Surrogate-model predictions

ScNi₂(100)/NbTe₄(100) interface by ML-r²SCAN+rVV10 => work per unit area to separate the interface into two free surfaces 2.83 J m-2